A fitted model's guesses (not calculations).

Formula	Symmetry	Method	Daylight transmittance of a 10 nm film [%]
Tm3ZnNi	Cmcm	ML-r²SCAN	33.1
Bi2AgZnGa	P21/m	ML-r²SCAN	13.5
SnAl4Au3La2	P-4m2	ML-r²SCAN	22.4
Au3Zn2Sr	Imm2	ML-r²SCAN	29.0
CaPt2Si	Pnma	ML-r²SCAN	28.2
Rh8NiCo3Ga4In12	I-43m	ML-r²SCAN	27.4
WTa2Ti	F-43m	ML-r²SCAN	31.7
InBi2O6	P321	ML-r²SCAN	68.3
Zn6NbMg2	P-3m1	ML-r²SCAN	16.8
Pd2GaY3	P-3m1	ML-r²SCAN	44.1
InZn2Y6	Immm	ML-r²SCAN	33.7
La4GeTeS2	P2/m	ML-r2SCAN+rVV10	54.9